Estimates, from a fitted model

# ML-estimated stiffness coefficient C44 [GPa]; ML-estimated compression modulus [GPa]
Na0.7Ba0.3 | 3.77, 8.0
Fe₀.₉Pd₀.₁ | 103, 153
Ba2 Ni1 O12 Pr2 Se2 | 41.6, 95
NaLuMg4Ta2O11 | 81, 150
Y₀.₈₅Tm₀.₁₅As₁.₀₀₇ | 46.4, 82
C1 O4 P1 | 22.7, 21.1
Ga3 N5 Sr1 Ti1 | 77, 142
Ho₁.₉₇Ni₀.₀₃O₃ | 74, 153
As3 Cd4 Eu2 Fe3 Sb4 | 24.5, 52
Nb0.68Mo0.32 | 40.6, 204
Mn₃.₇₄As₀.₂₆ | 96, 121
K₀.₉₉Ag₀.₀₁PF₆ | 4.87, 11.7
Ho2 O11 Si2 Ti2 | 73, 150
Cs1 F3 Zn1 | 22.3, 43.3
Br3 Cd1 K1 | 9.1, 20.2
Ti₀.₆₃V₀.₃₇ | 36.8, 117
Fe₀.₇₂Pd₀.₂₈ | 83, 138
Al3 Ba5 Cl19 | 9.3, 23.8
Co1 Hf1 Pd1 (Fm3̄m) | 74, 180
O4 Ru1 Zr1 | 98, 226
Pt0.9Rh0.1 | 88, 271
Ni3 O1 (P6₃22) | 75, 182
La1 Ni1 Pt1 | 39.9, 118
Hf0.89Lu0.11O1.909 | 79, 188
Ga12 Pt1 | 35.5, 75
Pa-3 Sr(BrO3)2 | 16.9, 32.2
EuNi4Sn2 | 46.2, 104
Pb0.77Bi0.23 | 12.4, 41.2
In₀.₉Pb₀.₁ | 8.8, 40.1
Cd2 Cl14 K9 Rb1 | 7.1, 17.8
Ni3 Pt2 Ta6 | 103, 248
Br22 Co2 Pt3 Rb6 | 7.3, 15.2